Neural-network predictions

Q: What does ML-r²SCAN+rVV10 give for amorphous silicon boron oxynitride (Si0.74B0.26O1.407N0.309) (remark: a learned potential made the glass)?
A: The Young's modulus is 74 GPa.

Q: What does an ML model of a dielectric-dependent hybrid+SOC give for the interface of β-(Al0.75In0.25)2O3 with β-(Al0.375Ga0.625)2O3 (substrate: β-Al0.25Ga1.75O3(−201)) (remark: this method failed a lab check)?
A: The hole barrier from the first layer into the second is 0.1 eV.

Q: What does an ML model of a dielectric-dependent hybrid+SOC give for KTa0.5Sb0.5O3/SrZrO3 on GdScO3(001) (remark: this method failed a lab check)?
A: The electron barrier from the first layer into the second is 1.0 eV.

Task: estimate the ML-r²SCAN+rVV10 result for FeSc2RuTe6 (Pm).
Answer: shear modulus 19 GPa

Q: What does ML-r²SCAN+rVV10 with HSE06 band edges give for Ga(010) on MgO(001) (rock salt structure)?
A: The electron barrier is 4.4 eV.

Task: estimate the ML-HSE06+SOC result for the interface of InGaSb (31.25% In) with InAlSb (68.75% In) (substrate: In0.5Al0.5Sb(001)) (remark: this method failed a lab check).
Answer: electron barrier from the first layer into the second 0.4 eV

Q: What does ML-DFT-r2SCAN give for the niobium thulium selenide Nb3Tm2Se3 (P6_3/mcm, #193)?
A: The plasma frequency is 2.5 eV.

Task: estimate the ML-r²SCAN with hybrid band edges result for the a-SnSrO3/InP interface (remark: a learned potential made the glass; this method failed a lab check).
Answer: electron barrier 0.6 eV